Estimates, from a fitted model

# ML-estimated bulk modulus K [gigapascals]; ML-estimated θ_D [K]; ML-estimated rigidity [gigapascals]
Ho0.92Sm0.08, 41.4, 178, 25
Sn(P3S4)2, 17.2, 224, 12
tetragonal Ta3Si [I4/mcm], 214, 293, 100
cubic Mn0.31Fe0.69O [Fm-3m], 145, 446, 51
IrO, 285, 311, 80
Er1.6Al0.4Sn2O7, 198, 497, 90
Os12Bi0.3Sb4.7, 235, 276, 90
GdTiBr, 42.8, 220, 25
KCr(GeO3)2, 89, 463, 46
Ba0.37Mn0.63Cr2O4, 172, 494, 71
KLu3Cl10, 22.1, 179, 11
Ca4AlZn2Sb5, 44.6, 246, 24
YZn5AsN6, 145, 475, 72
Ce2Si4CN6, 169, 641, 110
AlIr4Sb12 [Im-3], 107, 256, 54
BeCr2Se4, 77, 306, 39
PN, 59, 528, 59
VH5, 24.3, 457, 19
HfNb2O8, 126, 410, 58
BaFe2Sb2, 56, 245, 31
HfZrNiGa, 129, 316, 63
Ce6CdTe10, 51, 190, 23
La6N5, 99, 301, 43
KCa3IBr6, 17.0, 155, 8